Neural-network predictions for materials that may not exist

At the ML-r²SCAN level, a dilute Ba dopant in Cu (Fm3̄m, #225) shows a solution enthalpy referenced to the pure solute element of 4.31 eV.
According to ML-r²SCAN+rVV10, a dilute Sc solute in Bi (R-3m) has a solution enthalpy referenced to the pure solute element of -0.10 eV.